Machine-learning estimates, not calculations

According to ML-HSE06, carbon in place of one oxygen atom next to a chromium interstitial in monoclinic HfO2 (remark: shallow levels aren't counted) has a +2/+1 ionization level above the VBM of 2.48 eV. According to ML-HSE06, the As-on-C substitution in the first coordination shell of one Mg atom in place of a host Si atom in 4H-SiC (remark: shallow levels aren't counted) has a ε(+1/0) − E_V of 0.51 eV.